Ti4Nb3Tl4FeO20 in No. 11, (0 0 1) slab | ML-r²SCAN | E_vac − E_VBM: 5.46 eV
ordered Cd0.8Zn0.2Se in No. 160, (11-20) slab | ML-r²SCAN | E_vac − E_VBM: 5.98 eV
Na(O2)2 in No. 2, (1 0 -1) slab | ML-r²SCAN | E_vac − E_VBM: 5.42 eV
BaZn2N2 in Pnma, (101) surface | ML-r²SCAN | E_vac − E_VBM: 2.40 eV
TaBi3H12C12O14 in C2221, (010) surface | ML-r²SCAN | E_vac − E_VBM: 6.42 eV
MgH2 in P-3m1, (0001) surface | ML-r²SCAN | E_vac − E_VBM: 7.06 eV
Rb2CaTa2O7 in No. 42, (1 0 0) slab | ML-r²SCAN | E_vac − E_VBM: 3.39 eV
lithium orthoplumbate in No. 2, (1 0 1) slab | ML-r²SCAN | E_vac − E_VBM: 5.58 eV